# Output of a DFT surrogate for materials that may not exist (not calculations)

compound & space group & theory & DOS-weighted average phonon frequency ω$_{av}$ [cm-1] \\
\hline
CdAgAs & P-62m, No. 189 & ML-r²SCAN & 99 \\
Mn$_{6}$Ga$_{2}$C & P4/mmm, No. 123 & ML-r²SCAN & 225 \\
CaRuF$_{6}$ & C2, No. 5 & ML-r²SCAN & 282 \\
antimony pentafluoride (SbF$_{5}$) & P6$_{3}$/mmc, No. 194 & ML-r2SCAN+rVV10 & 305 \\
La2TiO5 & P21/c & ML-r²SCAN & 318 \\
Ga3AlSb4 & P1 & ML-r²SCAN & 159 \\
C34H32CoN6O6 & P-1 & ML-r²SCAN & 1122 \\
Ni$_{2}$SnPb$_{2}$O$_{8}$ & F-43m, No. 216 & ML-r2SCAN+U & 332 \\
MnCaN$_{2}$ & R-3m, No. 166 & ML-r²SCAN & 368 \\
Cs$_{2}$KCoF$_{6}$ & Immm, No. 71 & ML-r2SCAN+U & 197 \\
Cs4ScZnGa3TeSe8 & P21 & ML-r2SCAN+rVV10 & 123 \\
In$_{2}$Tc$_{6}$VCl$_{18}$ & R-3, No. 148 & ML-r2SCAN+U & 187 \\
CsSr(CO$_{3}$)F & P-62m, No. 189 & ML-r²SCAN & 403 \\
PbFeBr$_{2}$O$_{7}$ & P-1, No. 2 & ML-r2SCAN+U & 320 \\
Bi$_{2}$AsCrO$_{6}$ & R3, No. 146 & ML-r2SCAN+U & 326 \\
Ca$_{3}$Cd$_{4}$Cu$_{2}$Br$_{18}$ & C2/m, No. 12 & ML-r2SCAN+rVV10 & 112 \\
HgSi$_{2}$ & Pna2$_{1}$, No. 33 & ML-r²SCAN & 228 \\
Fr$_{3}$Li$_{2}$Cd$_{4}$ICl$_{6}$ & P3, No. 143 & ML-r²SCAN & 119 \\
La(HTiO$_{2}$)$_{3}$ & R3m, No. 160 & ML-r²SCAN & 565 \\
Y$_{3}$Tl$_{10}$Se$_{4}$Cl$_{2}$F$_{9}$ & C2/m, No. 12 & ML-r2SCAN+rVV10 & 135 \\
BaSr$_{2}$Ge$_{3}$O$_{9}$ & P-1, No. 2 & ML-r²SCAN & 347 \\
IrN2Se2 & C2/m & ML-r2SCAN+rVV10 & 279 \\
Nd$_{2}$Zn$_{6}$Ge$_{3}$ & P-62m, No. 189 & ML-r²SCAN & 137 \\
ordered Sr$_{2}$CdSe$_{0.75}$S$_{2.25}$ & P-1, No. 2 & ML-r2SCAN+rVV10 & 151 \\